Machine-learning estimates, not calculations

Formula	Functional	Remark	Work of separation [J/m²]
CaTi2O4(021) [Cmcm] on top of IrO2(100) [P42/mnm]	ML-estimated r2SCAN+rVV10	-	4.71
ruthenium diboride-type RuB2(210)–Li(110) interface	ML-estimated r2SCAN+rVV10	this method has passed no lab check, and failed one on pairs that react	2.7
Ni3B(001) [Pnma] on top of SiC(110) [F-43m]	ML-estimated r2SCAN+rVV10	this method failed a lab check: work of separation	3.79
LaCd(100) [Pm-3m] on top of Mo2N(101) [I41/amd]	ML-estimated r2SCAN+rVV10	-	3.33